# Estimates from a network trained on simulations (not simulated directly)

Calculations on CoAl(110) on GeO2(101) (rutile structure) with ML-r2SCAN+rVV10 (remark: this method failed a lab check) yield a work of separation of 2.26 J/m^2.
Calculations on monoclinic Ag3Tl6Ti2SrF24 (P2_1, #4) with ML-r2SCAN yield an effective mass of electrons of 13.1 m_e.
Calculations on Pt(001) bonded to fluorite-structured CeO2(111) with ML-r2SCAN+rVV10 with HSE06 band edges yield a barrier height ΦBn of 0.96 eV.
Calculations on monoclinic C6H14N4 (P2_1/c, #14) with ML-r2SCANh yield a predicted electronic band gap of 5.10 eV.